Output of a DFT surrogate for materials that may not exist (not first-principles results):

AlAsH6 (space group R3)
functional: ML-r2SCAN+rVV10
formation enthalpy: -0.1 eV atom⁻¹